Estimates, from a fitted model

For each compound: ML-estimated forbidden gap [eV]; ML-estimated thermal conductivity [W/(m K)]; ML-estimated compression modulus [GPa]; ML-estimated volume per atom [Å³]; ML-estimated high-frequency relative permittivity
Ba0.5Pb0.5Se 1.52, 0.77, 37.6, 32.5, 8.1
CuAl0.73Ga0.27Te2 1.70, 3.68, 53, 27.0, 8.1
W0.9Te0.1O2 1.16, 6.4, 156, 12.73, 7.3
LaBe3Sb3 (R-3) 0.20, 5.0, 65, 21.6, 15.5
Sn0.17Ca0.83Se 2.30, 1.49, 52, 26.1, 6.8
Tm2Ti4O11 3.30, 2.26, 165, 11.47, 4.82
Cd0.86Hg0.14Se 1.16, 1.74, 52, 28.2, 6.9
PbIn5.97Ga0.03Se10 1.63, 0.73, 33.4, 27.8, 7.7